# A fitted model's guesses for real and hypothetical materials (not simulated directly)

Calculations on AlWTa₆ [#146] with ML-r2SCAN yield a vibrational Helmholtz free energy at 600 K of -173 meV per atom.
Calculations on CoNb₆Sb₂ [#189] with ML-r2SCAN yield a spectral reflectance R(λ) at 650 nm of 57 %.
With ML-r2SCAN, we obtain for Al₄FeEuSi₂ [#123] a density of electronic states at εF of 0.27 per eV per atom.
Calculations on Nb₂Sb₂S [#11] with ML-r2SCAN yield a luminous transmittance T_lum for a 10 nm thin film of 25 %.
With ML-r2SCAN, we obtain for CdPd₃ [#221] a universal anisotropy factor AU of 3.
Calculations on a SrAg₅ (0001) (P6/mmm)/LaNi₂ (111) (Fd3̄m) stack with ML-r2SCAN+rVV10 yield an interfacial contact potential of 1.0 eV.
Calculations on Mo₂Fe₂Ca₂S₅O₅ [#2] (at T = 300 K) with ML-r2SCAN yield a v_median of heat-carrying phonons of 2.2 km/s.
With ML-r2SCAN+rVV10, we obtain for a-Sb₂₆Te₇₄ (remark: a learned potential made the glass) an average atomic coordination of 3.
With ML-r2SCAN, we obtain for NiYCaSe₃ [#63] a DOS at EF with SOC of 0.30 per eV per atom.
Calculations on Pt₃FeMo₁₂ [#47] with ML-r2SCAN yield a largest on-site spin moment (sphere-integrated) of 2.9 Bohr magnetons.
Calculations on Fe2Mn3O8 [C2/m] (at 300 K) with ML-r2SCAN+U yield a lattice thermal conductivity of 13 W/mK.
With ML-r2SCAN, we obtain for Y3AgSiO7 [P63] an ab-plane hole mass of 4 mₑ.